Formula  Space group  Method  Remark  Result
CuZn(110) on LaAlO3(10−14) (rhombohedral perovskite structure)  -  ML-r2SCAN+rVV10 with HSE06 band edges  -  electron barrier 1.58 eV
glassy As23Se54Si4Te19  -  ML-r2SCAN+D3  a learned potential made the glass  predicted gap without tail states 1.43 eV
glassy In0.52Sn0.25Al0.23O1.625  -  ML-r2SCAN+rVV10  a learned potential made the glass  density 6.12 g/cm³
trigonal Br3ClI3Nb3S  P3m1  ML-r2SCAN+rVV10  -  formation energy -1.07 eV/atom